Machine-learning estimates (not simulated directly).

With ML-r²SCAN, we obtain for YPd2Bi (space group P21/m) an Im ε_inter at ħω = 1 eV of 30.5.

Calculations on monoclinic Sr3La3Zr4Mo2 (space group No. 6) with ML-r²SCAN yield an Im ε_inter at ħω = 1 eV of 37.1.

Calculations on orthorhombic Ti3Pd2Al (space group No. 65) with ML-r²SCAN yield an Im ε_inter at ħω = 1 eV of 37.1.

Calculations on Cu4Pt5Ga (space group P4/mmm) with ML-r²SCAN yield an Im ε_inter at ħω = 1 eV of 29.1.

Calculations on monoclinic SrCaCdIn2Hg (space group No. 6) with ML-r²SCAN yield an Im ε_inter at ħω = 1 eV of 27.6.

With ML-r²SCAN, we obtain for hexagonal Bi3Mg3Ir2Al (space group No. 189) an Im ε_inter at ħω = 1 eV of 24.9.

With ML-r²SCAN, we obtain for rhombohedral Sr4Zn2Ni4Ir3 (space group No. 166) an Im ε_inter at ħω = 1 eV of 32.0.

Calculations on orthorhombic SrAuAg3 (space group No. 63) with ML-r²SCAN yield an Im ε_inter at ħω = 1 eV of 29.8.

With ML-r²SCAN, we obtain for tetragonal Ni3Mo6W9Au2 (space group No. 123) an Im ε_inter at ħω = 1 eV of 59.

Calculations on cubic HfNbPtZn (space group No. 216) with ML-r²SCAN yield an Im ε_inter at ħω = 1 eV of 31.1.

With ML-r²SCAN, we obtain for Sc3Ti5Mn2Co8Ir4 (space group C2/m) an Im ε_inter at ħω = 1 eV of 34.8.

Calculations on monoclinic Zr3Zn2Ge4 (space group No. 10) with ML-r²SCAN yield an Im ε_inter at ħω = 1 eV of 36.1.